1. interface between AuMg and a-Al2O3: ML-r²SCAN (remark: a learned potential made the glass; this method failed a lab check) effective work function 3.60 eV
2. interface between Ir3Y and a-Al2O3: ML-r²SCAN (remark: a learned potential made the glass; this method failed a lab check) effective work function 3.97 eV
3. interface between Sn3Ca and a-HfO2: ML-r²SCAN (remark: a learned potential made the glass; this method failed a lab check) effective work function 3.47 eV
4. interface between Ta3Y and a-SiO2: ML-r²SCAN (remark: a learned potential made the glass; this method failed a lab check) effective work function 3.32 eV
5. crystalline TiSiN2 on amorphous ZrO2 with 2 O/nm² between them: ML-r²SCAN (remark: a learned potential made the glass; this method failed a lab check) effective work function 3.86 eV
6. interface between PtZr and a-SiO2: ML-r²SCAN (remark: a learned potential made the glass; this method failed a lab check) effective work function 3.70 eV
7. interface between Pt3Sn and a-ZrO2: ML-r²SCAN (remark: a learned potential made the glass; this method failed a lab check) effective work function 4.78 eV
8. interface between crystalline NbWC2 and a-HfSiO4, with 2 interfacial O atoms per nm²: ML-r²SCAN (remark: a learned potential made the glass; this method failed a lab check) effective work function 5.35 eV
9. CaIr on amorphous HfSiO4: ML-r²SCAN (remark: a learned potential made the glass; this method failed a lab check) effective work function 3.73 eV
10. interface between crystalline MoTaC2 and a-ZrO2, with 2 interfacial O atoms per nm²: ML-r²SCAN (remark: a learned potential made the glass; this method failed a lab check) effective work function 4.72 eV
11. interface between crystalline MoZrN2 and a-HfSiO4: ML-r²SCAN (remark: a learned potential made the glass; this method failed a lab check) effective work function 3.83 eV
12. interface between largely disordered Tc3Sr and a-Al2O3: ML-r²SCAN (remark: a learned potential made the glass; this method failed a lab check) effective work function 3.31 eV
13. Al3Fe on amorphous HfO2: ML-r²SCAN (remark: a learned potential made the glass; this method failed a lab check) effective work function 3.45 eV
14. RuY on amorphous HfO2: ML-r²SCAN (remark: a learned potential made the glass; this method failed a lab check) effective work function 3.35 eV
15. interface between largely disordered IrMg and a-Al2O3: ML-r²SCAN (remark: a learned potential made the glass; this method failed a lab check) effective work function 3.91 eV
16. Re3Pt on amorphous Al2O3: ML-r²SCAN (remark: a learned potential made the glass; this method failed a lab check) effective work function 4.61 eV